Machine-learning estimates for possibly hypothetical materials (not calculations)

the interface of Zn0.3125Cd0.125Mg0.5625S0.4375Se0.5625 with In0.25Ga0.75As0.8125Sb0.1875 on a (001) InP substrate was studied in ML-HSE06+SOC (remark: this method failed a lab check), where its conduction band offset Ec(In0.25Ga0.75As0.8125Sb0.1875) − Ec(Zn0.3125Cd0.125Mg0.5625S0.4375Se0.5625) equals -0.63 eV.
Within ML-HSE06+SOC, the interface of Zn0.875Cd0.125Se with ZnSe0.6875Te0.3125 on a (001) InP substrate (remark: this method failed a lab check) is found to have a conduction band offset Ec(ZnSe0.6875Te0.3125) − Ec(Zn0.875Cd0.125Se) of 0.23 eV.
the interface of CdS0.0625Te0.9375 with Zn0.1875Mg0.8125S0.0625Te0.9375 on a (001) CdTe substrate was studied in ML-HSE06+SOC (remark: this method failed a lab check), where its conduction band offset Ec(Zn0.1875Mg0.8125S0.0625Te0.9375) − Ec(CdS0.0625Te0.9375) equals 0.86 eV.
the interface of InAs with In0.5Al0.25Ga0.25As0.875Sb0.125 on a (110) AlP substrate was studied in ML-HSE06+SOC (remark: this method failed a lab check), where its conduction band offset Ec(In0.5Al0.25Ga0.25As0.875Sb0.125) − Ec(InAs) equals 0.44 eV.
GaAs/In0.0625Al0.8125Ga0.125As on AlAs(001) was studied in ML-HSE06+SOC (remark: this method failed a lab check), where its conduction band offset Ec(In0.0625Al0.8125Ga0.125As) − Ec(GaAs) equals 0.22 eV.
Within ML-HSE06+SOC, the interface of MgS with Al0.9375Ga0.0625P on a (001) InP substrate (remark: this method failed a lab check) is found to have a conduction band offset Ec(Al0.9375Ga0.0625P) − Ec(MgS) of -0.79 eV.
Within ML-HSE06+SOC, the interface of In0.875Ga0.125As with GaAs0.1875P0.8125 on a (001) GaP substrate (remark: this method failed a lab check) is found to have a conduction band offset Ec(GaAs0.1875P0.8125) − Ec(In0.875Ga0.125As) of 0.88 eV.
Within ML-HSE06+SOC, In0.625Ga0.375As/In0.25Al0.75Sb on AlSb(001) (remark: this method failed a lab check) is found to have a conduction band offset Ec(In0.25Al0.75Sb) − Ec(In0.625Ga0.375As) of 1.47 eV.
Within ML-HSE06+SOC, Hg0.125Zn0.5Mg0.375S0.375Se0.625/Al0.5Ga0.5As on GaAs0.5P0.5(001) (remark: this method failed a lab check) is found to have a conduction band offset Ec(Al0.5Ga0.5As) − Ec(Hg0.125Zn0.5Mg0.375S0.375Se0.625) of 0.44 eV.
the interface of Si0.75Ge0.25 with Si0.40625Ge0.59375 on a (110) Ge0.9375Sn0.0625 substrate was studied in ML-HSE06+SOC (remark: this method failed a lab check), where its conduction band offset Ec(Si0.40625Ge0.59375) − Ec(Si0.75Ge0.25) equals 0.20 eV.
Within ML-HSE06+SOC, the interface of Zn0.9375Mg0.0625Se with In0.5Ga0.5P on a (110) GaAs substrate (remark: this method failed a lab check) is found to have a conduction band offset Ec(In0.5Ga0.5P) − Ec(Zn0.9375Mg0.0625Se) of 0.06 eV.
the interface of Al0.125Ga0.875As with Al0.3125Ga0.6875P on a (110) AlAs0.6875P0.3125 substrate was studied in ML-HSE06+SOC (remark: this method failed a lab check), where its conduction band offset Ec(Al0.3125Ga0.6875P) − Ec(Al0.125Ga0.875As) equals -0.05 eV.
the interface of Si0.65625Ge0.34375 with ZnSe0.75Te0.25 on a (001) Si0.625Ge0.375 substrate was studied in ML-HSE06+SOC (remark: this method failed a lab check), where its conduction band offset Ec(ZnSe0.75Te0.25) − Ec(Si0.65625Ge0.34375) equals 0.28 eV.
Within ML-HSE06+SOC, Al0.5Ga0.5P/AlP on GaAs(001) (remark: this method failed a lab check) is found to have a conduction band offset Ec(AlP) − Ec(Al0.5Ga0.5P) of -0.22 eV.
In0.6875Ga0.3125As/In0.0625Al0.5625Ga0.375Sb on In0.625Al0.375As(001) was studied in ML-HSE06+SOC (remark: this method failed a lab check), where its conduction band offset Ec(In0.0625Al0.5625Ga0.375Sb) − Ec(In0.6875Ga0.3125As) equals 1.08 eV.
the interface of In0.375Ga0.625As with CdS0.375Se0.625 on a (001) Cd0.6875Mg0.3125Se substrate was studied in ML-HSE06+SOC (remark: this method failed a lab check), where its conduction band offset Ec(CdS0.375Se0.625) − Ec(In0.375Ga0.625As) equals 0.16 eV.
the interface of In0.1875Ga0.8125As0.8125Sb0.1875 with In0.125Al0.4375Ga0.4375As on a (001) InP substrate was studied in ML-HSE06+SOC (remark: this method failed a lab check), where its conduction band offset Ec(In0.125Al0.4375Ga0.4375As) − Ec(In0.1875Ga0.8125As0.8125Sb0.1875) equals 0.43 eV.
Within ML-HSE06+SOC, the interface of Ge with AlAs0.75Sb0.25 on a (001) In0.3125Al0.6875P substrate (remark: this method failed a lab check) is found to have a conduction band offset Ec(AlAs0.75Sb0.25) − Ec(Ge) of -0.26 eV.
the interface of In0.5Al0.5As0.875Sb0.125 with CdSe on a (110) GaP substrate was studied in ML-HSE06+SOC (remark: this method failed a lab check), where its conduction band offset Ec(CdSe) − Ec(In0.5Al0.5As0.875Sb0.125) equals -0.49 eV.
the interface of In0.625Ga0.375As with In0.75Al0.25As0.5P0.5 on a (001) InP substrate was studied in ML-HSE06+SOC (remark: this method failed a lab check), where its conduction band offset Ec(In0.75Al0.25As0.5P0.5) − Ec(In0.625Ga0.375As) equals 0.48 eV.
Within ML-HSE06+SOC, the interface of InAs0.125P0.875 with Hg0.3125Mg0.6875Se on a (110) InAs substrate (remark: this method failed a lab check) is found to have a conduction band offset Ec(Hg0.3125Mg0.6875Se) − Ec(InAs0.125P0.875) of 0.25 eV.
the interface of ZnO with Mg0.3125Cd0.0625Zn0.625O on a (0001) GaN substrate was studied in ML-HSE06+SOC (remark: this method failed a lab check), where its conduction band offset Ec(Mg0.3125Cd0.0625Zn0.625O) − Ec(ZnO) equals 0.24 eV.
Within ML-HSE06+SOC, the interface of Zn0.0625Cd0.9375Te with Cd0.125Mg0.875Te on a (110) CdTe substrate (remark: this method failed a lab check) is found to have a conduction band offset Ec(Cd0.125Mg0.875Te) − Ec(Zn0.0625Cd0.9375Te) of 0.78 eV.
Within ML-HSE06+SOC, the interface of Al0.0625Ga0.9375P with In0.875Al0.125As0.5P0.5 on a (001) GaAs substrate (remark: this method failed a lab check) is found to have a conduction band offset Ec(In0.875Al0.125As0.5P0.5) − Ec(Al0.0625Ga0.9375P) of -0.23 eV.
the interface of In0.4375Al0.1875Ga0.375P with AlAs0.6875Sb0.3125 on a (001) In0.375Al0.625As substrate was studied in ML-HSE06+SOC (remark: this method failed a lab check), where its conduction band offset Ec(AlAs0.6875Sb0.3125) − Ec(In0.4375Al0.1875Ga0.375P) equals 0.10 eV.
the interface of Zn0.875Cd0.125Se with Al0.9375Ga0.0625As on a (001) Si substrate was studied in ML-HSE06+SOC (remark: this method failed a lab check), where its conduction band offset Ec(Al0.9375Ga0.0625As) − Ec(Zn0.875Cd0.125Se) equals 0.12 eV.
Within ML-HSE06+SOC, AlAs0.9375P0.0625/AlAs on GaAs(001) (remark: this method failed a lab check) is found to have a conduction band offset Ec(AlAs) − Ec(AlAs0.9375P0.0625) of 0.02 eV.
Al0.0625Ga0.9375As0.9375Sb0.0625/Al0.625Ga0.375As0.75Sb0.25 on GaAs(001) was studied in ML-HSE06+SOC (remark: this method failed a lab check), where its conduction band offset Ec(Al0.625Ga0.375As0.75Sb0.25) − Ec(Al0.0625Ga0.9375As0.9375Sb0.0625) equals 0.22 eV.
Within ML-HSE06+SOC, the interface of AlSb with MgS0.5625Te0.4375 on a (001) In0.8125Ga0.1875As substrate (remark: this method failed a lab check) is found to have a conduction band offset Ec(MgS0.5625Te0.4375) − Ec(AlSb) of -0.04 eV.
Within ML-HSE06+SOC, the interface of Al0.5Ga0.5Sb with InAs0.875Sb0.125 on a (001) AlSb substrate (remark: this method failed a lab check) is found to have a conduction band offset Ec(InAs0.875Sb0.125) − Ec(Al0.5Ga0.5Sb) of -1.27 eV.
Within ML-HSE06+SOC, the interface of In0.8125Ga0.1875As with ZnTe on a (001) MgSe substrate (remark: this method failed a lab check) is found to have a conduction band offset Ec(ZnTe) − Ec(In0.8125Ga0.1875As) of 1.51 eV.
Within ML-HSE06+SOC, AlAs/In0.3125Al0.125Ga0.5625As0.9375P0.0625 on GaSb(001) (remark: this method failed a lab check) is found to have a conduction band offset Ec(In0.3125Al0.125Ga0.5625As0.9375P0.0625) − Ec(AlAs) of -0.48 eV.